Properties predicted by machine learning for possibly hypothetical materials:

With ML-r2SCAN with HSE06 band edges, we obtain for the zinc/AlGaN2 (10-10) contact (remark: this method failed a lab check) an n-type barrier height of 1.9 eV.
Calculations on FeH4Ru3C4 [Pa-3, no. 205] with ML-r²SCAN yield an enthalpy of formation of 0.2 eV/atom.
Calculations on Bi0.54Ti0.32Nb0.14O1.8 glass with ML-r2SCAN with HSE06's shift (remark: a learned potential made the glass; this method failed a lab check) yield a predicted Tauc-plot optical bandgap of 3.6 eV.
With ML-r²SCAN, we obtain for Va_N^0 in C11H14N2O [C2/c, no. 15] (N-rich) a defect formation enthalpy ΔH_f of 1.9 eV.